ML estimates for real and hypothetical materials (not first-principles results).

| compound | symmetry | functional | bulk over shear modulus |
|---|---|---|---|
| Pd6SiSn | Fm-3m | ML-DFT (r2SCAN) | 3.00 |
| PbNi2Zr2 | Cmmm | ML-DFT (r2SCAN) | 2.41 |
| Fe2TiRb2Ge2O10 | R-3 | ML-DFT (r2SCAN) | 1.81 |
| La2Te3S | Pm | ML-DFT (r2SCAN) | 1.90 |
| Zr5NbRu4 | P4/mmm | ML-DFT (r2SCAN) | 2.20 |
| Sc4Zn5TeO14 | P4/mnc | ML-DFT (r2SCAN) | 2.51 |
| Ag2HgGeTeS3 | C2/m | ML-r2SCAN+rVV10 | 3.40 |
| Ga3MnTi4 | P4/mmm | ML-DFT (r2SCAN) | 2.06 |
| CrGe2 | P4/mmm | ML-DFT (r2SCAN) | 1.175 |
| Hf4MnCr3Si2Pt5 | I-4m2 | ML-DFT (r2SCAN) | 2.17 |
| TlRa6Se4 | Cmcm | ML-r2SCAN+rVV10 | 1.93 |
| SnRuBaP2 | I-4m2 | ML-DFT (r2SCAN) | 2.28 |
| In2AgNb | P4/mmm | ML-DFT (r2SCAN) | 2.11 |
| Pd3Be2La6BaO18 | P-1 | ML-DFT (r2SCAN) | 2.11 |
| AuCd2Al3Th | P4mm | ML-DFT (r2SCAN) | 2.19 |
| Mg3Pd4Sc | I4/mmm | ML-DFT (r2SCAN) | 3.82 |
| NbMgZr2O | P4/mmm | ML-DFT (r2SCAN) | 2.08 |
| Ag7Al5Y9Sr | Amm2 | ML-DFT (r2SCAN) | 2.39 |
| Ga2CrAl5Mg8Te20 | P21/c | ML-DFT (r2SCAN) | 2.17 |
| Au3Ni2Ga6Sc4Zr | P-3m1 | ML-DFT (r2SCAN) | 2.05 |
| CrCo3Cs2F12 | R-3m | ML-r2SCAN+U | 2.04 |
| Co4PrB | P6/mmm | ML-DFT (r2SCAN) | 2.17 |
| Pt2CaTi | P-3m1 | ML-DFT (r2SCAN) | 2.74 |
| TbZnCuNi4Ge3 | P-3m1 | ML-DFT (r2SCAN) | 3.12 |